ML-RPBE predicts that the (101) surface of Sc₂Pt₃Si₅ in Ibam has an adsorption energy of S by RPBE of -1.38 eV.
ML-r2SCAN predicts that the (111̄) surface of Li₄HoMn₂Ga₂Ir in P2/m has an adsorption energy of H2O by r2SCAN of -0.87 eV.
ML-RPBE gives the (102̄) surface of NiPdSn₂ in P2₁/m an adsorption energy of H by RPBE of -0.06 eV.
ML-r2SCAN predicts that the (001) surface of Zr₂SnSi in Amm2 has an adsorption energy of H by r2SCAN of -0.14 eV.
ML-RPBE predicts that the (100) surface of YGaSi in Cmcm has an adsorption energy of N by RPBE of -0.55 eV.
an ML model of the study of adsorption in HSE06+D4 (starting from r2SCAN+rVV10's structures) gives the (0001) surface of Hf₂PbB₃ in P3̄m1 an adsorption energy of CO by HSE06+D4 of -0.26 eV.
ML-RPBE gives the (019) surface of Co₃YZn₅ in Imm2 an adsorption energy of NH2 by RPBE of -0.55 eV.
an ML model of the study of adsorption in HSE06+D4 (starting from r2SCAN's structures) predicts that the (110) surface of Y₆Co₂Al in Immm has an adsorption energy of Cl by HSE06+D4 of -3.27 eV.
ML-BEEF-vdW, on RPBE's structures gives the (51̄4̄3) surface of MnCo₃Si₄ in R3 an adsorption energy of H by BEEF-vdW of -0.25 eV.
an ML model of the study of adsorption in HSE06+D4 (starting from r2SCAN's structures) gives the (101) surface of CdAl₂ZrO₆ in P1̄ an adsorption energy of H by HSE06+D4 of 0.63 eV.
ML-r2SCAN predicts that the (213̄1) surface of Nb₂Ni₄P₃ in P6̄2m has an adsorption energy of H by r2SCAN of -0.93 eV.
ML-RPBE predicts that the (110) surface of Ca₂Pb₇NiPd₉ in I4₁22 has an adsorption energy of N by RPBE of 0.93 eV.
ML-RPBE gives the (010) surface of Sr₂Sc₆Bi₁₆Pd₄Pt₃Rh in Amm2 an adsorption energy of H by RPBE of -0.04 eV.
ML-RPBE predicts that the (011̄8) surface of BaMgPd₂ in R3̄m has an adsorption energy of H by RPBE of -0.32 eV.
ML-r2SCAN predicts that the (101̄) surface of CsZr₂W₈Si₂₀C₄₀ in Pm has an adsorption energy of O by r2SCAN of -0.65 eV.
ML-RPBE predicts that the (001) surface of La₂ThS₅ in Pnma has an adsorption energy of H by RPBE of 0.88 eV.
an ML model of the study of adsorption in HSE06+D4 (starting from r2SCAN's structures) gives the (221) surface of Cr₃BeN in Pm3̄m an adsorption energy of HCOO by HSE06+D4 of -3.05 eV.
ML-RPBE predicts that the (010) surface of Ba₄AuZn₂ in Cmcm has an adsorption energy of N by RPBE of -0.56 eV.
ML-RPBE predicts that the (111) surface of Ti₅Si₂ in C2/c has an adsorption energy of OH by RPBE of -2.22 eV.
ML-RPBE gives the (112̄3) surface of Ti₃N in R3̄c an adsorption energy of H by RPBE of -1.25 eV.
ML-RPBE gives the (114) surface of HfPd₁₂Sn₃ in P4/mmm an adsorption energy of N by RPBE of 0.67 eV.
ML-RPBE gives the (0001) surface of Ba₃Ti₂₈In₃Sb₃N₃ in P6̄2m an adsorption energy of O by RPBE of -1.88 eV.
ML-r2SCAN gives the (110) surface of Cu3NiO4 in P4/mmm an adsorption energy of H by r2SCAN of -1.38 eV.
ML-RPBE gives the (210) surface of LaNdRhIrO₆ in Cm an adsorption energy of OOH by RPBE of 2.70 eV.